Surrogate-model predictions for known or invented materials

At the ML-r²SCAN level, Ag6 Al1 Sn2 (space group P-62m) shows an elastic constant (C13) of 69 GPa.
According to ML-r2SCAN+rVV10, (H5O2)2(SO4) (space group P-421c) has a hole mass (in the ab plane) of 22.8 m_e.